The following values are all machine-learning estimates of the named functional's results, rather than calculations or measurements. Some random noise has been added.

What does ML-estimated r2SCAN give for the bulk-to-interface segregation energy of an interstitial B atom located at the Si(001)/amorphous Ga0.7La0.3O1.5 boundary (remark: an idealized interface; a learned potential made the glass)? -3.22 eV.
Using ML-estimated r2SCAN, we find that the segregation energy (minimum dopant energy over interface sites minus its energy within the semiconductor) for one vanadium atom in an interstitial position located at the Si(001)/V2C boundary (remark: an idealized interface) is -2.4 eV.
In the ML-estimated r2SCAN description of C at an interstitial site at the junction of Yb3Ge5 (AlB2 type with ordered vacancies) and Si(111) (remark: an idealized interface), the interfacial segregation energy is -1.6 eV.
With ML-estimated r2SCAN, the dopant segregation energy for substitutional Te located at the Ge(111)/NiSi (MnP type) boundary (remark: an idealized interface) is -2.0 eV.
Note that the ML-estimated r2SCAN bulk-to-interface transfer energy (dopant energy at the best interface site minus that in the semiconductor) for N at an interstitial site at the PtGa2/Si(111) interface (remark: an idealized interface) is -0.77 eV.
This section concerns C on the Ge sublattice at an interface site in the Al (fcc)/Ge(001) stack (remark: an idealized interface), whose best-site segregation energy (interface minus semiconductor interior) in ML-estimated r2SCAN is about -1.6 eV.
Property: interface segregation energy; system: one N atom in an interstitial position at the interface of EuSi2 on Si(001) (remark: an idealized interface); ML-estimated r2SCAN value: -3.01 eV.
The interfacial segregation energy (energy at the preferred interface site, taking the semiconductor interior as zero) that ML-estimated r2SCAN assigns to Zn on the Si sublattice placed at the LaSi2 (ThSi2 type)-on-SiGe(001) interface (remark: an idealized interface) is about -1.1 eV.
The ML-estimated r2SCAN bulk-to-interface transfer energy (dopant energy at the best interface site minus that in the semiconductor) for a single Nb interstitial located at the SiGe(001)/FeB4 boundary (remark: an idealized interface) is -3.42 eV.
Evaluating the dopant segregation energy (positive if the dopant prefers the semiconductor interior to every interface site) for P on a host lattice site at the buried interface of Sr5Ge3 (relaxed from COD 8101451)-covered Si(110) (remark: an idealized interface) with ML-estimated r2SCAN gives -2.0 eV.
Modelling the Ti_i defect where Al meets Si(110) (remark: an idealized interface) with ML-estimated r2SCAN, one finds that the best-site segregation energy is about -2.5 eV.
